Surrogate-model predictions

film of hexagonal Re(0001) on rosiaite-type PbSb$_{2}$O$_{6}$(10-11) by ML-predicted r²SCAN+rVV10 (remark: this method failed a lab check: work of separation) -> interfacial work of separation 2.16 J/m^2
film of orthorhombic BaAg$_{2}$(011) on tetragonal AuI(001) by ML-predicted r²SCAN+rVV10 (remark: this method failed a lab check: work of separation) -> interfacial work of separation 0.73 J/m^2
film of fcc Pt(100) on cubic TiRu(110) by ML-predicted r²SCAN+rVV10 -> interfacial work of separation 5.52 J/m^2
film of fcc Ni(100) on monoclinic HfO$_{2}$(10-1) by ML-predicted r²SCAN+rVV10 (remark: this method failed a lab check: work of separation) -> interfacial work of separation 1.64 J/m^2
Fd-3m LaRu2(100) on Pbca PdSe2(001) by ML-predicted r²SCAN+rVV10 (remark: this method failed a lab check: work of separation) -> interfacial work of separation 2.81 J/m^2
film of orthorhombic Nb$_{3}$B$_{4}$(001) on CrB-type NiB(010) by ML-predicted r²SCAN+rVV10 -> interfacial work of separation 4.26 J/m^2
P63/mmc Pt2B(0001) on P-3m1 HfSe2(0001) by ML-predicted r²SCAN+rVV10 (remark: this method failed a lab check: work of separation) -> interfacial work of separation 0.77 J/m^2
P-4m2 AlGaAs2(100) [zincblende (110)] on P-3m1 Ba3MgNb2O9(10-12) by ML-predicted r²SCAN+rVV10 -> interfacial work of separation 1.2 J/m^2
film of tetragonal ZrO$_{2}$(100) on orthorhombic Ge$_{2}$ON$_{2}$(110) by ML-predicted r²SCAN+rVV10 -> interfacial work of separation 2.26 J/m^2
film of cubic Ni$_{3}$Ge(100) on tetragonal Mo$_{5}$Si$_{3}$(100) by ML-predicted r²SCAN+rVV10 -> interfacial work of separation 5.35 J/m^2
P63/mmc Ti2AlC(0001) on I-42d CuAlS2(101) by ML-predicted r²SCAN+rVV10 (remark: this method failed a lab check: work of separation) -> interfacial work of separation 2.69 J/m^2
Cmce KO(010) on F-43m GaN(110) by ML-predicted r²SCAN+rVV10 -> interfacial work of separation 0.79 J/m^2